# Neural-network predictions for known or invented materials

According to ML-r2SCAN+rVV10, Bi$_{2}$GaIn$_{3}$AlY$_{3}$Te$_{2}$ (space group Pmc2$_{1}$) has a predicted band gap of 0.0 eV.

At the ML-r2SCAN with HSE06's shift level, amorphous SiO$_{2}$-Al$_{2}$O$_{3}$-ZnO (19 mol% Al$_{2}$O$_{3}$ and 16.7 mol% ZnO, balance SiO$_{2}$) (remark: a learned potential made the glass; this method failed a lab check) shows a predicted Tauc gap of 5.3 eV.

According to ML-r2SCAN with HSE06 band edges, ErPt2 on 3C-SiC(110) (remark: this method failed a lab check; 4f levels left out) has an electron barrier of 0.7 eV.

At the ML-DFT-HSE06 level, MgMoSrF$_{6}$ (space group P4$_{2}$nm) shows a predicted band gap of 3.5 eV.

According to ML-DFT-r2SCAN, a V$_\text{W}^{0}$ center in Sn$_{2}$W$_{3}$ (space group P2$_{1}$/m) (under tungsten-rich conditions) has a formation energy of 1.1 eV.

At the ML model of the study of a defect (r2SCAN, against HSE06's band edges) level, interstitial C in Cu2ZnSiS4 (space group I-4) (remark: further charges may be stable) shows a defect's formation energy in mid-gap, under the growth that favours it of 4.3 eV.

According to ML-r2SCAN+rVV10, amorphous Sn35Te57Se8 (remark: a learned potential made the glass) has a Young's modulus of 24 GPa.

At the ML-r2SCAN+rVV10 with HSE06 band edges level, Fm-3m CaO(100) on Fm-3m TbN(100) (remark: 4f levels left out) shows a valence offset (film less substrate) of -2.3 eV.

According to ML-DFT-r2SCAN, Mg2SiO4 (space group P1) has an electronic permittivity by r2SCAN of 2.5.

According to ML-HSE06 + SOC, the junction between Cd$_{0.3125}$Zn$_{0.6875}$Se and Cd$_{0.125}$Mg$_{0.875}$Se$_{0.4375}$Te$_{0.5625}$, coherently strained to (001)-oriented Zn$_{0.75}$Cd$_{0.25}$Se (remark: this method failed a lab check) has an electron barrier from the first layer into the second of 0.7 eV.

At the ML-DFT-r2SCAN level, the HfSn/InAlP$_{2}$(001) interface shows an interface energy of 0.1 J/m².

At the ML-r2SCAN+U and HSE06 level, V2NbGeO6 (space group P1) shows a static dielectric constant of 27.